Formula & Symmetry & Case & Method & Median mean free path (MFP) of heat-conducting phonons [nm] \\
\hline
Sr2Ca2BiAsO & #36 & for T = 300 K & ML-r2SCAN+rVV10 & 34 \\
Sb2PO6 & #12 & for T = 300 K & ML-r2SCAN+U & 12 \\
potassium mercury sulfide K2Hg3S4 & #72 & for T = 300 K & ML-r²SCAN & 8 \\
FrAg2AuS2 & C2/m & at 300 K & ML-r2SCAN+rVV10 & 8 \\
Sr2Bi2O2S3 & #12 & for T = 300 K & ML-r2SCAN+rVV10 & 10 \\
CuSiSeO6 & P21 & at 300 K & ML-r²SCAN & 27 \\
La6NiGe2S14 & P3 & at 300 K & ML-r²SCAN & 48 \\
Ca10(O2)(PO4)6 & #147 & for T = 300 K & ML-r²SCAN & 8 \\
GeC & #216 & for T = 300 K & ML-r²SCAN & 520 \\
MgGa2Se2S2 & #166 & for T = 300 K & ML-r2SCAN+rVV10 & 73 \\
CaSr2Bi2 intermetallic & #164 & for T = 300 K & ML-r2SCAN+rVV10 & 22 \\
Rb2BeSiO4 & P63mc & at 300 K & ML-r²SCAN & 5 \\
lithium palladium carbide Li2PdC2 & #164 & for T = 300 K & ML-r²SCAN & 32 \\
BeCdGe2As4 & I-4 & at 300 K & ML-r2SCAN+rVV10 & 208 \\
ordered CaTe0.2Se0.8 & #87 & for T = 300 K & ML-r2SCAN+rVV10 & 43 \\
barium indium oxide BaIn2O4 & #62 & for T = 300 K & ML-r2SCAN+U & 40 \\
CaAlSiBO6 & C2 & at 300 K & ML-r²SCAN & 37 \\
NaZnVO4 & Cmcm & at 300 K & ML-r²SCAN & 9 \\
Cs3Fe2H3O3F15 & #55 & for T = 300 K & ML-r2SCAN+U & 6 \\
LaScO4 & I41/amd & at 300 K & ML-r2SCAN+U & 22 \\
Ca3MgPtO6 & R-3c & at 300 K & ML-r²SCAN & 16 \\
BaSrCdAs2 & Cmc21 & at 300 K & ML-r2SCAN+rVV10 & 30 \\
barium zinc phosphide Ba2Zn2P3 & #12 & for T = 300 K & ML-r2SCAN+rVV10 & 27 \\
MgMnSi2O6 & #15 & for T = 300 K & ML-r2SCAN+U & 16 \\